Estimated by a model fitted to DFT

Formula, Theory, Remark, Work of separation [J/m²]
P63/mcm Zr5Al3C(10-11) on I4/mmm ZrH2(112), ML-predicted r2SCAN+rVV10, -, 2.43
SrCaGe (001) grown on Ba2SnO4 (001), ML-predicted r2SCAN+rVV10, -, 0.79
body-centered cubic W (100) grown on MgCN2 (01-12), ML-predicted r2SCAN+rVV10, this method failed a lab check: work of separation, 2.12
Fd-3m HfMo2(100) on P42/n Zr3Si(100), ML-predicted r2SCAN+rVV10, -, 4.5
P4/mbm Hf3Si2(100) on P63/mmc Be(0001), ML-predicted r2SCAN+rVV10, -, 2.93
NiGe (001) grown on ZrRu (110), ML-predicted r2SCAN+rVV10, -, 3.51
NiSi (001) grown on ThNi2 (0001), ML-predicted r2SCAN+rVV10, -, 4.3
SnSe2 (0001) grown on BaS3 (101), ML-predicted r2SCAN+rVV10, -, 0.37
Cu(111) on MgF2(101) (rutile structure), ML-predicted r2SCAN+rVV10, this method failed a lab check: a work of adhesion's change between two substrates, 0.48
Pm-3m TiIr3(100) on Fm-3m Li2S(110), ML-predicted r2SCAN+rVV10, this method failed a lab check: work of separation, 1.74
NaRhO2 (10-14) grown on ZnGa2Te4 (100), ML-predicted r2SCAN+rVV10, -, 0.5
HfSi (110) grown on NiB (010), ML-predicted r2SCAN+rVV10, -, 2.54
NdOBr (001) grown on IrAs3 (100), ML-predicted r2SCAN+rVV10, -, 0.29
Cmcm LaRh(111) on I41md TaAs(101), ML-predicted r2SCAN+rVV10, -, 2.7
CoGe2 (201) grown on HfSe3 (101), ML-predicted r2SCAN+rVV10, this method failed a lab check: work of separation, 0.78
CoSi (111) grown on RbHgF3 (100), ML-predicted r2SCAN+rVV10, this method failed a lab check: work of separation, 2.58
cubic TaN (100) grown on Ta3Al2C (100), ML-predicted r2SCAN+rVV10, -, 4.16
Pm-3m ThRh3(110) on I4/mmm La2O2Te(103), ML-predicted r2SCAN+rVV10, this method failed a lab check: work of separation, 1.95
Mo-terminated SrMoO3 (001) (cubic perovskite type) covered by Au (111), ML-predicted r2SCAN+rVV10, "this method has passed no lab check, and failed one on pairs that react", 1.59
Na (100) grown on hexagonal Co (10-10), ML-predicted r2SCAN+rVV10, -, 1.57
P-62m Pt2Ge(11-21) on I-4 Ti3Ge(101), ML-predicted r2SCAN+rVV10, -, 4.25
Fm-3m ZrN(100) on Fm-3m La(100), ML-predicted r2SCAN+rVV10, -, 2.07
P-62m TaN(10-11) on Pnna SnWO4(010), ML-predicted r2SCAN+rVV10, this method failed a lab check: work of separation, 0.91
Ta3B2 (111) grown on Pt2Si (112), ML-predicted r2SCAN+rVV10, -, 4.01